# Approximate values from a learned model (not calculations)

When CuTa2Au [P4mm] is calculated with ML-r²SCAN, the cohesive energy is 5.88 eV/atom.
We ran ML-r²SCAN on Y3ScO6 [Ia-3] and found that its zero point energy is 61.5 meV/atom.
When LaYAgO [F-43m] is calculated with ML-r²SCAN, the density is 6.92 g/cm³.
When PtGeF6 [R-3] is calculated with ML-r²SCAN, the vibrational free energy (1000 K) is -265 meV/atom.